Approximate values from a learned model for possibly hypothetical materials

Calculations on MgSc4Te5 (I4/m) with ML-r²SCAN yield a predicted Eg of 0.00 eV. With ML-r²SCAN, we obtain for amorphous As74Mg26 oxynitride with 23% N (remark: a learned potential made the glass) a predicted Eg (with band tails) of 2.69 eV. With ML-r²SCAN, we obtain for Ca2Au3Ga (#8) a predicted Eg of 0.00 eV. Calculations on a-Si2Tm2O7 in contact with single-layer WSe2 with ML-r2SCAN with hybrid band edges (remark: a learned potential made the glass; this method failed a lab check; 4f levels left out) yield a conduction band discontinuity (Si2Tm2O7 relative to WSe2) of 2.03 eV.